Machine-learning estimates, not calculations

formula	space group	case	functional	remark	result
hafnia	Pca21, #29	N incorporated on the O sublattice complexed with P incorporated on the Hf sublattice (N_O–P_Hf)	ML-predicted HSE06	shallow levels aren't counted	trap level Et − Ev (4+/2+) 1.82 eV
corundum (aluminum oxide)	-	Zn incorporated on the Al sublattice complexed with the Li interstitial (Zn_Al–Li_i)	ML-predicted HSE06	shallow levels aren't counted	trap level Et − Ev (0/2−) 7.85 eV
4H-SiC	P63mc	Pt on Si's site next to interstitial N	ML-estimated HSE06	-	complex binding energy (isolated defects minus complex) for EF at the VBM 0.81 eV